# Neural-network predictions for possibly hypothetical materials (not first-principles results)

Ga7AlRa4Te14Se2 (P4); ML-r²SCAN+rVV10; energy separation to the next conduction band: 0.3 eV
LiGaF4 (P21/c); ML-r²SCAN; energy separation to the next conduction band: 2.3 eV
lithium terbium tetraphosphate (C2/c); ML-r²SCAN; energy separation to the next conduction band: 0.6 eV
RbTaO5Se (Pbcm); ML-r²SCAN; energy separation to the next conduction band: 0.0 eV
Dy3S2Cl5 (Pnma); ML-r²SCAN; energy separation to the next conduction band: 0.0 eV
BiSb6O4F25 (P-1); ML-r²SCAN+rVV10; energy separation to the next conduction band: 0.6 eV
CuAg3S2 (I4_1/a); ML-r²SCAN; energy separation to the next conduction band: 0.3 eV
Pd2MgSr7O12 (R32); ML-r²SCAN; energy separation to the next conduction band: 0.0 eV
TiZrSr2O6 (P2_1/c); ML-r²SCAN; energy separation to the next conduction band: 0.0 eV
Au2CdF8 (C2/m); ML-r²SCAN+rVV10; energy separation to the next conduction band: 0.5 eV
HfGaScO5 (Pm); ML-r²SCAN; energy separation to the next conduction band: 0.6 eV
KRb2AsF6 (Fm-3m); ML-r²SCAN; energy separation to the next conduction band: 0.3 eV
Na2KAlAs2 (Ibam); ML-r²SCAN+rVV10; energy separation to the next conduction band: 0.8 eV
FeN3H9Cl3 (P-1); ML-r²SCAN+rVV10; energy separation to the next conduction band: 0.0 eV
TiTeF8 (I-4); ML-r²SCAN; energy separation to the next conduction band: 0.0 eV
La2CuSe4 (P21/c); ML-r²SCAN; energy separation to the next conduction band: 0.0 eV